# Learned estimates of DFT results for real and hypothetical materials (not first-principles results)

With ML-DFT (r2SCAN), we obtain for hexagonal V4InGaC2 [P-6m2, No. 187] a C12 of 80 GPa.
Calculations on triclinic La2Zn4Cu2Ni7Rh [P1, No. 1] with ML-DFT (r2SCAN) yield a C12 of 98 GPa.
Calculations on tetragonal Sc4In2C [I4/mmm, No. 139] with ML-DFT (r2SCAN) yield a C12 of 42 GPa.
With ML-DFT (r2SCAN), we obtain for Zr4NiPd2 [P-4m2] a C12 of 116 GPa.
Calculations on monoclinic NiSrS [P21/c, No. 14] with ML-DFT (r2SCAN) yield a C12 of 40 GPa.
With ML-r2SCAN+rVV10, we obtain for orthorhombic C10H10AgF6N4PS [P21212, No. 18] a C12 of 15 GPa.
With ML-r2SCAN+rVV10, we obtain for Sr2GaVTe5 [Cmc21] a C12 of 23 GPa.
With ML-DFT (r2SCAN), we obtain for Sm2Fe4Co13 [R3m] a C12 of 124 GPa.
With ML-DFT (r2SCAN), we obtain for orthorhombic TiInGe [Cmcm, No. 63] a C12 of 59 GPa.
Calculations on rhombohedral Fe4GaSr3 [R3, No. 146] with ML-DFT (r2SCAN) yield a C12 of 27 GPa.
Calculations on tetragonal Ti4FeGa5 [P4/m, No. 83] with ML-DFT (r2SCAN) yield a C12 of 65 GPa.
Calculations on orthorhombic tellurium(IV) bromide [P212121, No. 19] with ML-r2SCAN+rVV10 yield a C12 of 5 GPa.